Crystal, Symmetry, Case, Functional, Remark, Result
amorphous SiO2/HfO2 with an oxide layer of 75% U and 25% Y, -, -, ML-r2SCAN, a learned potential made the glass; this method failed a lab check; the HfO2 is largely crystalline, shift in threshold voltage -0.195 V
bilayer InOH, -, -, ML-r2SCAN+rVV10, this method failed a lab check, work of separation 0.469 J/m^2
glassy Sb54S21Te14Ge11, -, -, ML-r2SCAN+rVV10, a learned potential made the glass, elastic modulus 27.5 GPa
melt-quenched amorphous Fe67B21Zr7Ga5, -, -, ML-r2SCAN, a learned potential made the glass, volumetric mass density 7.26 g/cc
Mg, "I4/mmm, tetragonal", Sb at infinite dilution, ML-r2SCAN, -, enthalpy of dissolution of the solute from its elemental form -0.48 eV
junction between SrZrO3 and BiAlxSc1−xO3 (x = 0.25) on a (001) PbSnO3 substrate, -, -, an ML model of a dielectric-dependent hybrid+SOC, this method failed a lab check, CBM of the second layer relative to the first layer -1.32 eV
glassy Al2O3-Ga2O3-MgO (molar ratio 52.3:27.9:19.8), -, -, an ML model of a learned potential, -, volumetric mass density 3.37 g/cc
SrSn2O3, "Cmcm, orthorhombic", -, ML-HSE06+D3, -, predicted band gap 1.65 eV
glassy Ta2O5-SiO2 (molar ratio 37.9:62.1), -, -, ML-r2SCAN, a learned potential made the glass, ε_s 9.6
GaSbS4, Imma, at 300 K, ML-r2SCAN, -, lattice thermal conductivity κ_l in the absence of isotopic disorder 5.4 W/(m·K)
NbCr2C2, "Cmcm, orthorhombic", "neutral C-site vacancy (V_C), C-rich growth conditions", ML-r2SCAN, -, E_f 1.09 eV
NpSiH2, "P3m1, trigonal", -, ML-HSE06, -, predicted band gap 0.21 eV
GaAs0.9375Sb0.0625/In0.0625Al0.9375As0.125P0.875 on Ge(110), -, -, ML-HSE06+SOC, this method failed a lab check, VBM of the first layer relative to the second layer 0.97 eV
Ti2MoRu, "Fm-3m, cubic", -, ML-r2SCAN, -, plasma frequency 6.95 eV
CuAgAl2, P4/mmm, (102) surface, ML-PBEsol, -, work function Φ 4.52 eV
V2RhCu3, Pmm2, -, ML-r2SCAN, -, plasma frequency 3.31 eV
C5H7Cl3N2O, P21/c, -, ML-r2SCAN+rVV10, -, average electron effective mass 4.8 mₑ
Co5Nb2Ni, "Pbam, orthorhombic", -, ML-r2SCAN, -, plasma frequency 2.83 eV
Na2HfS3, "Fddd, orthorhombic", -, ML-r2SCAN, -, bulk modulus B 48.7 GPa
amorphous Mo72Si21Ge7 oxide, -, -, ML-r2SCAN with HSE06's shift, a learned potential made the glass; this method failed a lab check, predicted optical gap E_opt from Tauc extrapolation 4.04 eV
MgTiZnGa, "Pmmm, orthorhombic", -, ML-r2SCAN, -, bulk modulus B 90 GPa
Sr2La2O5, Pnma, -, ML-HSE06, -, ε_∞ 3.50
Al2SiTe, "I-42d, tetragonal", -, ML-r2SCAN and r2SCAN+rVV10, -, ε_∞ 9.8
Ti4WIr, "Pnma, orthorhombic", -, ML-r2SCAN, -, electrical resistivity at 300 K 85 micro-ohm cm